# Approximate values from a learned model

We ran ML-r2SCAN with HSE06 band edges on Eu on La's site in LaCuS2 in P21/c (in the growth that favours it most) (remark: further charges may be stable) and found that its formation energy with the Fermi level at midgap is 0.02 eV. When N on O's site in TmMoO4F in C2/m (in the growth that favours it most) is calculated with ML-r2SCAN with HSE06 band edges (remark: further charges may be stable), the formation energy with the Fermi level at midgap is 3.52 eV. We ran an ML model of the study of a defect (r2SCAN, against HSE06's band edges, with one trapped carrier's self-interaction removed) on nickel on the scandium site (Ni_Sc) in Sc2Ti2O7 in #12 (remark: further charges may be stable) and found that its defect formation energy for a midgap Fermi level, minimized over the allowed atomic chemical potentials is 0.95 eV. When a vacant oxygen site (Va_O) in ScTaO4 in #2 (in the growth limit that most favours this defect) is calculated with ML-r2SCAN with HSE06 band edges (remark: further charges may be stable), the formation energy with the Fermi level at midgap is -0.35 eV.